Values estimated by a neural network for known or invented materials:

| crystal | symmetry | theory | predicted band-gap energy [eV] |
|---|---|---|---|
| Ba3In3Fe | C2/m | ML-r2SCAN | 0.0 |
| Hf2MgSi2NiPt | P4/mmm | ML-r2SCAN | 0.0 |